Surrogate-model predictions

At the surrogate r2SCAN+rVV10 level, hexagonal NiSb(10-11) on a cubic ScPt(110) substrate shows a W_sep of 2.4 J/m2. At the surrogate r2SCAN+rVV10 level, bcc W(110) on a fcc Th(100) substrate shows a W_sep of 3.6 J/m2. At the surrogate r2SCAN+rVV10 level, an Ag(001)/Al-terminated 211 MAX-structured Ta2AlC(0001) stack (remark: this method has passed no lab check, and failed one on pairs that react) shows a W_sep of 2.7 J/m2. At the surrogate r2SCAN+rVV10 level, Pm-3m YMg(100) on Pmn21 Cu3PSe4(010) (remark: this method failed a lab check: work of separation) shows a W_sep of 4 J/m2. At the surrogate r2SCAN+rVV10 level, Ga(010) on Nb2O5(110) (B-type pentoxide structure) (remark: this method failed a lab check: a work of adhesion's change between two substrates) shows a W_sep of 0.9 J/m2. At the surrogate r2SCAN+rVV10 level, orthorhombic Ni3B(010) on a tetragonal CsN3(101) substrate (remark: this method failed a lab check: work of separation) shows a W_sep of 0.8 J/m2. At the surrogate r2SCAN+rVV10 level, hexagonal NiSb(0001) on a hexagonal LiPd(10-10) substrate shows a W_sep of 3 J/m2. According to surrogate r2SCAN+rVV10, orthorhombic Ru5Si3(110) on a rhombohedral BaTiO3(11-20) substrate (remark: this method failed a lab check: work of separation) has a W_sep of 1.6 J/m2. At the surrogate r2SCAN+rVV10 level, CsCl-type ThTe(111) on a Heusler Co2FeSi(100) substrate shows a W_sep of 3.7 J/m2. At the surrogate r2SCAN+rVV10 level, hexagonal AlN(10-10) on a trigonal La2O2S(01-11) substrate shows a W_sep of 1.2 J/m2. According to surrogate r2SCAN+rVV10, bcc Nb(100) on a tetragonal FePd(001) substrate has a W_sep of 5.1 J/m2. According to surrogate r2SCAN+rVV10, tetragonal CuBSe2(101) on a monoclinic LaNbO4(010) substrate has a W_sep of 0.7 J/m2. According to surrogate r2SCAN+rVV10, P63/mmc Be(0001) on Pm-3m Ti3AlN(111) has a W_sep of 3.8 J/m2. According to surrogate r2SCAN+rVV10, C49 ZrSi2(021) on a cubic TlBr(110) substrate (remark: this method failed a lab check: work of separation) has a W_sep of 0.5 J/m2. At the surrogate r2SCAN+rVV10 level, cubic Li2Te(111) on a rhombohedral Ba3Nb2O8(01-12) substrate shows a W_sep of 0.7 J/m2. According to surrogate r2SCAN+rVV10, fcc Au(100) on a hexagonal BaAgP(10-12) substrate (remark: this method failed a lab check: work of separation) has a W_sep of 1.8 J/m2.